| compound | space group | system | functional | remark | defect formation energy with E_F halfway between the VBM and CBM [eV] |
|---|---|---|---|---|---|
| Cd4OS3 | Pmn2_1, orthorhombic | Pb substituting for Cd, at the chemical potential limit most favorable to the defect | ML-r²SCAN with HSE06 band edges | further charges may be stable | 0.6 |